ML-r²SCAN gives the palladium–silver anti-site defect pair in PdPt₆Ag (Amm2, orthorhombic) (charge: 0) an energy to exchange two nearby atoms of -0.14 eV. ML-r²SCAN predicts that SnRh₂Al₈ (Immm, orthorhombic) has a predicted band gap of 0.00 eV. ML-r2SCAN+rVV10 gives CaSn(H₂PO₂)₆ (R3̄, rhombohedral) a hole mass of 5.7 m_e. ML-r2SCAN+rVV10 with HSE06 band edges gives zinc-site lithium in zinc thioaluminate (Pm, monoclinic) (in the growth environment that most promotes this defect) (remark: further charges may be stable) a formation energy with Fermi level in mid gap of -0.06 eV. ML-r2SCAN+D3 gives amorphous Ge27Ga7Te66 (remark: a learned potential made the glass) a formation energy of 0.01 eV/atom. an ML model of the study of adsorption in HSE06+D4 (starting from r2SCAN's structures) gives the (100) surface of Ta3NbReN3 (I-4) an adsorption energy of CO by HSE06+D4 of -2.67 eV. ML-HSE06 + spin-orbit coupling gives a Cd₀.₃₁₂₅Zn₀.₆₈₇₅Se/zinc selenide heterostructure, (110) orientation, at the in-plane lattice constant of ZnSe₀.₇₅Te₀.₂₅ (remark: this method failed a lab check) a hole barrier from the first layer into the second of 0.01 eV. ML-r²SCAN predicts that amorphous W50Y14Zr20Al16 (remark: a learned potential made the glass) has a density of 10.76 g/cm³. ML-r2SCAN+rVV10 gives Ga(010) on ZnO(11−20) (wurtzite structure) (remark: this method failed a lab check) a work of separation of 1.32 J/m². ML-r2SCAN+rVV10 gives amorphous Zn-Si-O (cation ratio Zn:Si = 60:40) (remark: a learned potential made the glass) a density of 3.98 g/cm³. ML-r2SCAN+rVV10 gives a neutral vacancy on the tin sublattice in InSn₂SbTe₅ (P3m1, trigonal) (under tin-rich conditions) a formation energy of 0.61 eV. ML-rev-vdW-DF2 gives the (010) surface of GeTaS3 (Pnma) a work function of 4.88 eV.